Surrogate-model predictions

Formula, Theory, Remark, Work of separation [J/m²]
tetragonal ditantalum silicide (112) on rhombohedral MgPdF₆(0001), estimated r²SCAN+rVV10, this method failed a lab check: work of separation, 5.49
rutile ruthenium dioxide (100) on orthorhombic yttrium fluoride (010), estimated r²SCAN+rVV10, this method failed a lab check: work of separation, 1.5
hexagonal tungsten mononitride (0001) on silicon carbide (110) (F4̄3m), estimated r²SCAN+rVV10, this method failed a lab check: work of separation, 4.51
cubic Co₂MnSi(110) on tetragonal Ti₄O₅(101), estimated r²SCAN+rVV10, -, 3.15
trigonal titanium ditelluride (0001) on C15 ScNi₂(110), estimated r²SCAN+rVV10, -, 2.15
trigonal Zr₅Te₆(101̄0) on tetragonal tantalum arsenide (101), estimated r²SCAN+rVV10, -, 1.66
L12 CuAu₃(110) on rhombohedral bismuth ferrite (112̄0), estimated r²SCAN+rVV10, this method failed a lab check: work of separation, 1.51
cubic ScPd₃(111) on hexagonal tungsten carbide (112̄0), estimated r²SCAN+rVV10, -, 4.16
Imma Ca3GeO(121) on Fm-3m Rb2PtCl6(110), estimated r²SCAN+rVV10, -, 1.46
rhombohedral NaScO₂(101̄4) on cubic cadmium selenide (110), estimated r²SCAN+rVV10, -, 0.41
Au(001) on HfN(110) (rock salt structure), estimated r²SCAN+rVV10, "this method has passed no lab check, and failed one on pairs that react", 3.05
La(001) on MgGa2O4(001) (spinel structure), estimated r²SCAN+rVV10, this method failed a lab check: a work of adhesion's change between two substrates, 1.53
Ti-ended calcium titanate (010)–niobium(110) interface, estimated r²SCAN+rVV10, this method failed a lab check: a work of adhesion's change between two substrates, 2.52
P42/mnm MoO2(100) on Pm-3m HoRh(110), estimated r²SCAN+rVV10, -, 2.74
hexagonal Zr₅Si₃(101̄0) on cubic LaMg(110), estimated r²SCAN+rVV10, -, 2.49
P63/mmc Zr(10-11) on Fm-3m Rb2Se(111), estimated r²SCAN+rVV10, this method failed a lab check: work of separation, 0.64
Fd-3m Pd13Te3(100) on R-3m Ca2AsI(10-14), estimated r²SCAN+rVV10, this method failed a lab check: work of separation, 1.58
body-centered tetragonal indium(001) on monoclinic magnesium tungstate (010), estimated r²SCAN+rVV10, this method failed a lab check: work of separation, 0.32
cubic hafnium dodecaboride (100) on Ruddlesden-Popper Ca₃Ti₂O₇(100), estimated r²SCAN+rVV10, this method failed a lab check: work of separation, 2.26
tetragonal molybdenum disilicide (101) on cubic sodium sulfide (110), estimated r²SCAN+rVV10, this method failed a lab check: work of separation, 0.77
R-3m Bi(01-12) on Pm-3m YMg(110), estimated r²SCAN+rVV10, -, 1.82
P6/mmm TaB2(0001) on P63/mmc Nd(0001), estimated r²SCAN+rVV10, -, 4.18
cubic Mo₃Ga(100) on cubic yttrium dititanate (110), estimated r²SCAN+rVV10, this method failed a lab check: work of separation, 1.74
Pm-3m LaPd3(111) on P3121 GeO2(10-10), estimated r²SCAN+rVV10, this method failed a lab check: work of separation, 2.75
rock-salt neodymium monotelluride (100) on cubic LaRh₂(110), estimated r²SCAN+rVV10, -, 2.13